Estimates for ideal, clean interfaces

film of Si(111) (Fd-3m) on Rb2Se(111) (Fm-3m)
functional: ML-r2SCAN+rVV10
work of separation: 0.48 J m-2

film of Ba5Nb4O15(0001) (P-3m1) on B6P(0001) (R-3m)
functional: ML-r2SCAN+rVV10
work of separation: 1.5 J m-2

film of Ru(0001) (P6_3/mmc) on FeBO3(0001) (R-3c)
functional: ML-r2SCAN+rVV10
remark: this method failed a lab check: work of separation
work of separation: 1.73 J m-2

film of Cu(110) (Fm-3m) on W2C(101) (Pbcn)
functional: ML-r2SCAN+rVV10
work of separation: 4.19 J m-2

film of TbAs(100) (Fm-3m) on SrO(100) (Fm-3m)
functional: ML-r2SCAN+rVV10
remark: this method failed a lab check: work of separation
work of separation: 0.63 J m-2

Ce(001) on NiGe(111) (MnP structure)
functional: ML-r2SCAN+rVV10
remark: this method has passed no lab check, and failed one on pairs that react
work of separation: 2.95 J m-2

I4/m Hf5Te4(110) on Pm-3m ZrRu(110)
functional: ML-r2SCAN+rVV10
work of separation: 1.96 J m-2

film of ZrGeO4(001) (I4_1/a) on CdO(100) (Fm-3m)
functional: ML-r2SCAN+rVV10
work of separation: 0.9 J m-2

film of Ag(111) (Fm-3m) on CaS(100) (Fm-3m)
functional: ML-r2SCAN+rVV10
remark: this method failed a lab check: work of separation
work of separation: 0.72 J m-2

P-6m2 ZrTe(11-20) on Fm-3m PbTe(110)
functional: ML-r2SCAN+rVV10
remark: this method failed a lab check: work of separation
work of separation: 1.11 J m-2

film of InTe(100) (Fm-3m) on Cu(111) (Fm-3m)
functional: ML-r2SCAN+rVV10
work of separation: 1.49 J m-2

film of GaP(110) (F-43m) on K2S(110) (Fm-3m)
functional: ML-r2SCAN+rVV10
work of separation: 0.66 J m-2

film of Pt(110) (Fm-3m) on IrP3(100) (Im-3)
functional: ML-r2SCAN+rVV10
remark: this method failed a lab check: work of separation
work of separation: 3.91 J m-2

film of HfTe2(0001) (P-3m1) on C(110) (Fd-3m)
functional: ML-r2SCAN+rVV10
remark: this method failed a lab check: work of separation
work of separation: 0.51 J m-2

film of HfO2(100) (P4_2/nmc) on ZnWO4(010) (P2/c)
functional: ML-r2SCAN+rVV10
work of separation: 1.17 J m-2

film of In(001) (I4/mmm) on Al2O3(0001) (R-3c)
functional: ML-r2SCAN+rVV10
remark: this method failed a lab check: work of separation
work of separation: 0.84 J m-2

Pm-3m HfRu(100) on F-43m GaAs(110)
functional: ML-r2SCAN+rVV10
remark: this method failed a lab check: work of separation
work of separation: 2.95 J m-2

Fd-3m MgCu2(100) on Fm-3m NdN(100)
functional: ML-r2SCAN+rVV10
remark: this method failed a lab check: work of separation
work of separation: 1.69 J m-2

film of ThRh3(111) (Pm-3m) on NbN(10-10) (P-6m2)
functional: ML-r2SCAN+rVV10
work of separation: 2.76 J m-2

film of HoMg(100) (Pm-3m) on CaAl4O7(11-1) (C2/c)
functional: ML-r2SCAN+rVV10
remark: this method failed a lab check: work of separation
work of separation: 2.81 J m-2

Nb(110)/Mo-terminated Mo2B(001) (CuAl2 structure) interface
functional: ML-r2SCAN+rVV10
remark: this method has passed no lab check, and failed one on pairs that react
work of separation: 5.17 J m-2

film of TaB2(10-12) (P6/mmm) on KMgF3(100) (Pm-3m)
functional: ML-r2SCAN+rVV10
remark: this method failed a lab check: work of separation
work of separation: 1.06 J m-2

film of Rh(111) (Fm-3m) on CuS(0001) (P6_3/mmc)
functional: ML-r2SCAN+rVV10
work of separation: 2.41 J m-2

P3112 V6C5(0001) on Fm-3m Xe(111)
functional: ML-r2SCAN+rVV10
remark: this method failed a lab check: work of separation
work of separation: 0.24 J m-2

film of MoO2(010) (P2_1/c) on GdNbO4(110) (C2/c)
functional: ML-r2SCAN+rVV10
remark: this method failed a lab check: work of separation
work of separation: 1.04 J m-2

film of ZrMo2(110) (Fd-3m) on TmIn3(100) (Pm-3m)
functional: ML-r2SCAN+rVV10
work of separation: 3.3 J m-2

film of RhTe(10-10) (P6_3/mmc) on CuInS2(110) (I-42d)
functional: ML-r2SCAN+rVV10
remark: this method failed a lab check: work of separation
work of separation: 0.8 J m-2

film of Ru2Si(010) (Pnma) on TmAu(100) (Pm-3m)
functional: ML-r2SCAN+rVV10
work of separation: 3.73 J m-2

film of Cu(100) (Fm-3m) on Pd4Se(001) (P-42_1c)
functional: ML-r2SCAN+rVV10
work of separation: 3.39 J m-2

film of Th(100) (Fm-3m) on NaBr(100) (Fm-3m)
functional: ML-r2SCAN+rVV10
remark: this method failed a lab check: work of separation
work of separation: 0.33 J m-2

Ga(010)/VSi-terminated V3Si(001) (A15 structure) interface
functional: ML-r2SCAN+rVV10
remark: this method has passed no lab check, and failed one on pairs that react
work of separation: 2.98 J m-2

film of Pb(111) (Fm-3m) on TiRe(100) (Pm-3m)
functional: ML-r2SCAN+rVV10
work of separation: 2.81 J m-2